Estimates, from a fitted model

ML-estimated Debye characteristic temperature [K]:
Re0.5Mo0.5 (Im-3m) is 374
PtTaGe is 253
BPd₂Sn is 249
NiTbO is 336
NbAl₀.₉₂Cu₁.₀₈ is 434
Ir₂Cd₂O₇ is 407
Ag₂Mn is 240
BaSb₀.₀₄As₁.₉₆Ru₂ is 271
Ru₂Mo₄S₈ is 335
N5Ge3B is 618
Ni2Ge4Ru3 (C2/c) is 343
Cu₄CeP₈ is 394
Ti₂.₁Zr₀.₉Sn is 292
Co₀.₈₉Fe₁.₁₁CrGa is 418
LiSrSbO₃ is 292
Ba₃Fe₂Ge₃O₁₂ is 367
SnHoGe is 263
K₀.₈₈Nb₃O₀.₈₂N₃.₁₈ (P6₃/mcm) is 459
Tb₃I₇ is 130
HoMo2Pd2 is 268
Ni₂SnCr is 260
Zr₅Ge₂.₂Ru₀.₈ is 314
CNbZr is 372
Au₀.₁₈Pd₀.₈₂Te₂ is 206
NaCoCr₂O₈ is 373
CuIr2Te3.9S0.1 is 160
Sm₀.₉₂Nd₀.₀₈Pd₂P₂ is 296
Mo5P0.33B2.67 is 541
SnIr₃ is 254
YCoPO (P4/nmm) is 427
PtHo is 209
BaFP (P2₁3) is 278